Output of a DFT surrogate for materials that may not exist (not first-principles results)

Calculations on interstitial Zr in Y4Zr3O12 in P1 (in the growth that favours it most) with ML-r2SCAN with HSE06 band edges (remark: further charges may be stable) yield a formation energy for E_F in the middle of the band gap of -0.91 eV.
Calculations on a (210) slab of tetragonal Fe₈Mg in I4/mmm with ML-DFT (r2SCAN) yield a work function of 3.87 eV.
With ML-DFT (r2SCAN), we obtain for triclinic Tl₂UTe₂O₈ in P-1 (300 K) a lattice thermal conductivity κ_pure of isotopically pure material of 0.88 W/m-K.
Calculations on an AlIr/HfO₂ gate stack with ML-DFT (r2SCAN) (remark: a learned potential made the glass; this method failed a lab check) yield an effective work function (EWF) of 3.96 eV.
Calculations on the cubic LaPb₃(110)/hexagonal AlN(10-10) interface with ML-r2SCAN+rVV10 with HSE06 band edges (remark: this method failed a lab check) yield an n-type barrier height of 2.59 eV.
Calculations on a (101) slab of orthorhombic AgScO₂ in Pnma with ML-DFT (r2SCAN) yield a VBM depth below vacuum of 5.10 eV.
With ML-r2SCAN+U+rVV10, we obtain for trigonal Ti₃Ge₂Pd₃Pt₂O₁₀ in P3m1 a predicted bandgap of 0.00 eV.
With ML-DFT (r2SCAN), we obtain for orthorhombic Ni₂CoCu in Cmmm a predicted bandgap of 0.00 eV.
With ML-r2SCAN+rVV10, we obtain for tetragonal SrBi₂GaS in P4/mmm a G of 16.3 GPa.
With ML-HSE06 with spin–orbit coupling, we obtain for InAs/In0.5625Ga0.4375As0.625Sb0.375 on In0.875Al0.125As(001) (remark: this method failed a lab check) a valence band offset of InAs with respect to In₀.₅₆₂₅Ga₀.₄₃₇₅As₀.₆₂₅Sb₀.₃₇₅ of -0.31 eV.
With ML-DFT (r2SCAN), we obtain for rhombohedral Ag₈CeO₆ in R-3 (remark: without LO-TO splitting) a highest-frequency Γ mode without LO–TO splitting of 532 cm^-1.
Calculations on tetragonal Ba₂SrSn₂O₇ in I4/mmm with ML-DFT (r2SCAN) yield a ΔE_f of -2.56 eV/atom.
With ML-r2SCAN with hybrid band edges, we obtain for the interface between Ga₀.₆Al₀.₄O₁.₅ and SiGe₃ (remark: a learned potential made the glass; this method failed a lab check) a conduction band offset (barrier for electrons) of 0.68 eV.
With ML-r2SCAN with HSE06 band edges, we obtain for Ge(100) contacted by Zr₃Si₂ (remark: this method failed a lab check) an n-type barrier height of 0.47 eV.
With ML-DFT (r2SCAN), we obtain for AlGaN₂(0001) contacted by NiSi an interface energy of 1.40 J/m².
Calculations on the (001) surface of Na4Li6Ti5S15 in P-4m2 (from the bulk band edges) with ML-hybrid DFT (HSE06) yield a VBM depth below vacuum of 4.97 eV.
Calculations on monoclinic Al₂GaAg₃O₆ in C2 with ML-HSE06+D3 yield a predicted bandgap of 2.45 eV.
With ML-DFT (r2SCAN), we obtain for Rb6CaV2O8Te in P-3m1 a predicted bandgap of 2.23 eV.
With ML-DFT (r2SCAN), we obtain for V3Ir on amorphous ZrO2 (remark: a learned potential made the glass) an unrelaxed interfacial separation energy per unit area of 3.48 J/m².
Calculations on Mo2Eu2O9 in C2 with ML-DFT (r2SCAN) yield a G of 47.1 GPa.
Calculations on Fr6Na3AcAs4 in P63/mmc with ML-r2SCAN+rVV10 yield a CBM effective mass of 0.174 m_0.
With ML-hybrid DFT (HSE06), we obtain for triclinic LiInBiCl₇ in P-1 a predicted bandgap of 4.49 eV.
Calculations on a (001) slab of monoclinic Nb₂Te₅ in P2/m with ML-BEEF-vdW, on RPBE's structures yield an energy of adsorption E_ad of chlorine at the BEEF-vdW level of 0.06 eV.
Calculations on Rb3KNp2Se6 in C2/m with ML-r2SCAN+rVV10 yield a CBM effective mass of 13.9 m_0.